At the ML-r2SCAN level, Co2Sc(11-20) surface (P6_3/mmc, hexagonal) shows a surface energy γ of 2.05 J/m^2.